At the ML-r2SCAN+rVV10 with HSE06 band edges level, the K(110)/YF3(111) (β-YF3 structure) interface shows an n-type Schottky barrier height of 2.27 eV. At the ML-r2SCAN+rVV10 with HSE06 band edges level, the Pd(111)/TiO2-ended SrTiO3(001) (cubic perovskite structure) interface shows an n-type Schottky barrier height of 0.79 eV. According to ML-r2SCAN+rVV10 with HSE06 band edges, Na(110) on MgGa2O4(001) (spinel structure) has an n-type Schottky barrier height of 0.37 eV. At the ML-r2SCAN+rVV10 with HSE06 band edges level, the Cr(110)/LaScO3(001) (orthorhombic perovskite structure) interface shows an n-type Schottky barrier height of 1.44 eV. According to ML-r2SCAN+rVV10 with HSE06 band edges, Cu3Au(111) on NaCl(001) (rock salt structure) has an n-type Schottky barrier height of 3.18 eV. According to ML-r2SCAN+rVV10 with HSE06 band edges, the Os(0001)/Hf-ended SrHfO3(101) (orthorhombic perovskite structure) interface has an n-type Schottky barrier height of 2.89 eV. According to ML-r2SCAN+rVV10 with HSE06 band edges, the Sc(0001)/Al-ended LiAlO2(101) (γ-LiAlO2 structure) interface has an n-type Schottky barrier height of 2.03 eV. At the ML-r2SCAN+rVV10 with HSE06 band edges level, the Ru(0001)/ZnO(10−10) (wurtzite structure) interface shows an n-type Schottky barrier height of 0.25 eV. At the ML-r2SCAN+rVV10 with HSE06 band edges level, the Pb(111)/LaOCl(001) (matlockite structure) interface shows an n-type Schottky barrier height of 1.47 eV. At the ML-r2SCAN+rVV10 with HSE06 band edges level, the NiAl(110)/MgCO3(10−14) (calcite structure) interface shows an n-type Schottky barrier height of 2.72 eV. At the ML-r2SCAN+rVV10 with HSE06 band edges level, the Ga(010)/PbF2(110) (fluorite structure) interface shows an n-type Schottky barrier height of 2.18 eV. According to ML-r2SCAN+rVV10 with HSE06 band edges, the Na(110)/YF3(001) (β-YF3 structure) interface has an n-type Schottky barrier height of 2.40 eV. According to ML-r2SCAN+rVV10 with HSE06 band edges, Os(0001) on ZrO2(110) (polar orthorhombic hafnia structure) has an n-type Schottky barrier height of 2.41 eV. At the ML-r2SCAN+rVV10 with HSE06 band edges level, the Sr(111)/LiNbO3(11−20) (lithium niobate structure) interface shows an n-type Schottky barrier height of 0.45 eV. At the ML-r2SCAN+rVV10 with HSE06 band edges level, the Hf(0001)/SiC(10−10) (4H structure) interface shows an n-type Schottky barrier height of 1.41 eV. According to ML-r2SCAN+rVV10 with HSE06 band edges, the AgMg(110)/ZnO(10−10) (wurtzite structure) interface has an n-type Schottky barrier height of -0.09 eV. According to ML-r2SCAN+rVV10 with HSE06 band edges, the Pd(111)/Si3N4(10−10) (β-silicon nitride structure) interface has an n-type Schottky barrier height of 4.02 eV. According to ML-r2SCAN+rVV10 with HSE06 band edges, the Ni(001)/La2SiO5(−101) (X1 oxyorthosilicate structure) interface has an n-type Schottky barrier height of 2.73 eV. According to ML-r2SCAN+rVV10 with HSE06 band edges, the Zn(0001)/La2O3(0001) (A-type sesquioxide structure) interface has an n-type Schottky barrier height of 2.05 eV. According to ML-r2SCAN+rVV10 with HSE06 band edges, the Ru(0001)/MgO(001) (rock salt structure) interface has an n-type Schottky barrier height of 3.77 eV. At the ML-r2SCAN+rVV10 with HSE06 band edges level, Mo(110) on PbO(001) (litharge structure) shows an n-type Schottky barrier height of 0.60 eV. At the ML-r2SCAN+rVV10 with HSE06 band edges level, the Ag(111)/Na2O(110) (antifluorite structure) interface shows an n-type Schottky barrier height of 1.29 eV. At the ML-r2SCAN+rVV10 with HSE06 band edges level, the NiAl(110)/MgO(001) (rock salt structure) interface shows an n-type Schottky barrier height of 3.59 eV. At the ML-r2SCAN+rVV10 with HSE06 band edges level, the CuZn(110)/LaGaO3(010) (orthorhombic perovskite structure) interface shows an n-type Schottky barrier height of 2.70 eV. According to ML-r2SCAN+rVV10 with HSE06 band edges, the Ce(111)/PbF2(111) (fluorite structure) interface has an n-type Schottky barrier height of 1.65 eV. According to ML-r2SCAN+rVV10 with HSE06 band edges, the CuZn(110)/SrMoO4(001) (scheelite structure) interface has an n-type Schottky barrier height of 0.94 eV. At the ML-r2SCAN+rVV10 with HSE06 band edges level, K(110) on InTaO4(−111) (wolframite structure) shows an n-type Schottky barrier height of 1.15 eV. At the ML-r2SCAN+rVV10 with HSE06 band edges level, the TiN(001)/ZrO2(101) (tetragonal zirconia structure) interface shows an n-type Schottky barrier height of 1.14 eV. At the ML-r2SCAN+rVV10 with HSE06 band edges level, the Pt(001)/GeO2(101) (rutile structure) interface shows an n-type Schottky barrier height of 1.10 eV. According to ML-r2SCAN+rVV10 with HSE06 band edges, the TiN(001)/SrO(110) (rock salt structure) interface has an n-type Schottky barrier height of 0.78 eV. At the ML-r2SCAN+rVV10 with HSE06 band edges level, the Ag(001)/Ga2O3(100) (β-gallia structure) interface shows an n-type Schottky barrier height of 0.35 eV. At the ML-r2SCAN+rVV10 with HSE06 band edges level, the CuZn(110)/LiF(001) (rock salt structure) interface shows an n-type Schottky barrier height of 6.29 eV.